Machine-learning estimates, not calculations

crystal; functional; remark; work of separation [J/m²]
Fm-3m AgBr(100) on P-421m BaS3(100); estimated r2SCAN+rVV10; -; 0.62
fcc Cu(100)/α-Ta(110) junction; estimated r2SCAN+rVV10; -; 4
R-3m Bi(0001) on P4/nmm LaOF(100); estimated r2SCAN+rVV10; this method failed a lab check: work of separation; 0.37
Pm-3m MgAg(110) on I41/amd YSi2(103); estimated r2SCAN+rVV10; -; 1.56
α-W(100)/cubic Pd3Sn(100) junction; estimated r2SCAN+rVV10; -; 4.67
tetragonal Sn(100)/cubic Y2O3(110) junction; estimated r2SCAN+rVV10; this method failed a lab check: work of separation; 0.82
Sr(001) on ZnGa2O4(001) (spinel structure); estimated r2SCAN+rVV10; this method failed a lab check: a work of adhesion's change between two substrates; 1.69
tetragonal YSi2(001)/hexagonal MnAs(10-10) junction; estimated r2SCAN+rVV10; -; 1.56
I4/mmm MoSi2(110) on I4122 CdAs2(100); estimated r2SCAN+rVV10; this method failed a lab check: work of separation; 1.53
rhombohedral Sr2NBr(10-14)/β-Mg2Si(111) junction; estimated r2SCAN+rVV10; -; 0.94
tetragonal TaAs(101)/bcc Na(110) junction; estimated r2SCAN+rVV10; -; 1.58
fluorite-type NiSi2(110)/cubic MgPd(110) junction; estimated r2SCAN+rVV10; -; 2.58
hexagonal TaSi2(10-10)/trigonal SiTe2(10-10) junction; estimated r2SCAN+rVV10; -; 2.1
Pnma CoB(110) on Fm-3m Au(100); estimated r2SCAN+rVV10; -; 2.88
hexagonal Mn5Ge3(10-10)/cubic Y2Ti2O7(110) junction; estimated r2SCAN+rVV10; this method failed a lab check: work of separation; 0.93
cubic LaMg(110)/perovskite Ti3AlN(111) junction; estimated r2SCAN+rVV10; -; 2.38